Estimates, from a fitted model

For each compound: ML-estimated modulus of compression [gigapascals]; ML-estimated melting point [kelvin]; ML-estimated total thermal conductivity [W/(m K)]; ML-estimated linear expansion coefficient [10⁻⁶/K]; ML-estimated hardness H [GPa]
Sc2Ti2C3 = 160, 2500, 24.3, 9, 12.1
Ir0.3Os0.7 = 390, 2900, 76, 5.1, 5.9
Ca0.46As7Ni13.54 = 150, 1300, 12.4, 15, 4.28
Pd5Si3 (#140) = 170, 1500, 20.5, 14, 6.1
LaPtO3 = 180, 1900, 3.68, 10, 7.6
Na9Gd2Al3H24 = 32, 810, 2.47, 23, 2.52
WGe = 230, 2000, 13.3, 7.9, 7.5
MoFe = 250, 1800, 17.5, 10, 9.7
Zn0.9Fe0.1Se = 62, 1500, 4.14, 8, 1.78
Ir0.69Ru0.31 = 340, 2500, 117, 6.4, 2.77
GeSb2 = 40, 800, 8.8, 14, 1.93
Li0.6Sn2As1.7Bi0.3 (#166) = 47, 800, 9.8, 16, 2.06
Er1.8Ho0.2Sn2O7 = 200, 2200, 2.21, 8, 13.4
HoSiMo = 120, 2100, 7.9, 8, 7.6
KCu3(FeO3)2 = 73, 1400, 3.62, 13, 5.1
SnGeTe3 = 28, 790, 1.22, 14, 1.25
Al2H8Zn = 14, 430, 4.50, 18, 2.44
FeTeS = 110, 1300, 4.78, 11, 5.1
CeSe2O6 = 38, 990, 1.76, 16, 3.59
bismuth phosphide = 44, 770, 7.7, 12, 1.14
Nd4SiSn4 = 66, 1500, 7.9, 13, 3.27
SmScTeO6 = 150, 2100, 4.49, 6.1, 6.7
SrV4Bi12 = 50, 940, 2.25, 17, 1.73
ScSi6Ag6 = 100, 1100, 15.7, 14, 4.78
Mn3Sn5 = 60, 910, 8.4, 19, 2.39
Tb2SnTe5 = 51, 1400, 0.90, 15, 2.05
SrSc2F8 = 77, 1200, 2.35, 13, 3.21
CeIn12Ru4 = 90, 1300, 4.79, 13, 3.92
NaMoO3 = 140, 1500, 27.4, 13, 6.0
Na2MgF4 = 58, 1200, 4.94, 22, 1.92
Nd3Ni2O7 = 150, 1900, 2.67, 12, 7.8
Zr5Bi6I3O5 = 50, 1200, 6.6, 15, 3.02